Crystal; Symmetry; Case; Functional; Remark; IP [eV]
Sr2Zr5N8; Im-3; (411) surface; ML-r2SCAN; -; 3.43
ReBr2; Cmce; (1 0 0) slab; ML-r2SCAN; -; 6.10
Sb3O2F5; P2/c; (1 0 -1) slab; ML-r2SCAN; -; 6.79
CdGaSbSe; R3m; (11-20) surface; ML-r²SCAN+rVV10; -; 5.20
Pb5Zr4TiO15; Cm; (010) surface; ML-r2SCAN; -; 5.57
Ba2XeO6; Fm-3m; (2 1 1) slab; ML-r2SCAN; -; 5.32
HoS2; P21/c; (1 0 0) slab; ML-r²SCAN+rVV10; 4f levels left out; 5.95
Rb2TeSe2; Cmc21; (1 0 0) slab; ML-r²SCAN+rVV10; -; 4.68
Sr3Ba2O5; Immm; (0 1 1) slab; ML-r2SCAN; -; 3.19
C4H6O7Sr; P212121; (0 1 1) slab; ML-r²SCAN+rVV10; -; 6.42
BiYCaTe4; P2/m; (1 1 1) slab; ML-r²SCAN+rVV10; -; 5.17
Al3Pb3S7; C2/m; (001) surface; ML-r²SCAN+rVV10; -; 5.03
AgIrK2H6; P-3m1; (0001) slab; ML-r2SCAN; -; 3.91
TlYSe2O8; P-3m1; (0001) slab; ML-r2SCAN; -; 7.21
CaB2SnN4; Pmn21; (0 1 0) slab; ML-r²SCAN+rVV10; -; 4.05
ZnMg15C8; F-43m; (1 0 0) slab; ML-r2SCAN; -; 3.35
ZnO; P63mc; (10-10) slab; ML-r2SCAN; -; 5.75
Fe2Ba3O6; P21/c; (1 0 -1) slab; ML-r2SCAN; -; 3.26
HfMnMgO4; Imma; (0 0 1) slab; ML-r2SCAN; -; 4.48
SnBa4I4; C2/m; (5 1 -1) slab; ML-r²SCAN+rVV10; -; 3.13
ThNa2K2Se4; C2/m; (0 1 0) slab; ML-r²SCAN+rVV10; -; 4.34
Sn3InZnCs3; P21/m; (2 0 1) slab; ML-r2SCAN; -; 2.50
Mn2ZnS3; Imm2; (0 1 0) slab; ML-r2SCAN; -; 6.06
SnCdNa2Te4; I-42m; (0 0 1) slab; ML-r²SCAN+rVV10; -; 4.43